crystal	space group	method	effective longitudinal optical phonon frequency [meV]
trigonal GaGeAsSe	P3m1	ML-r2SCAN+rVV10 and r2SCAN	29.4
trigonal ScGa3N4	P3m1	ML-DFT (r2SCAN)	86.7
NaBa3SbO6	R-3c	ML-DFT (r2SCAN)	52.8
monoclinic Nb12B4MoO39	C2	ML-DFT (r2SCAN)	82.2
orthorhombic NaY3F10	Amm2	ML-DFT (r2SCAN)	52.1
monoclinic CsGeF4	P2_1	ML-DFT (r2SCAN)	25.7
MgHg4S5	I-4m2	ML-r2SCAN+rVV10 and r2SCAN	24.1
trigonal Y6ZnTi2S14	P3	ML-DFT (r2SCAN)	36.4
monoclinic Zn3Bi4Sb8Te7Se14	P2_1/c	ML-r2SCAN+rVV10 and r2SCAN	16.2
hexagonal Sr7Br2F12	P-6	ML-DFT (r2SCAN)	38.7
trigonal LiCdAlF6	P-31c	ML-DFT (r2SCAN)	54.0
orthorhombic BeSbSi	I2_12_12_1	ML-DFT (r2SCAN)	45.8
rhombohedral Sc3AsS3	R3m	ML-r2SCAN+rVV10 and r2SCAN	42.3
cubic Sr3PCl3	Pm-3m	ML-r2SCAN+rVV10 and r2SCAN	29.8
Sr3Ge6O9N4	P3	ML-DFT (r2SCAN)	41.1
hexagonal strontium monoaluminate	P6_3	ML-DFT (r2SCAN)	46.8